crystal & method & remark & change in threshold voltage [V] \\
\hline
amorphous SiO2/HfO2 with an oxide layer of 50% Tb and 50% W & ML-r2SCAN & a learned potential made the glass; this method failed a lab check; the HfO2 is largely crystalline & -0.229 \\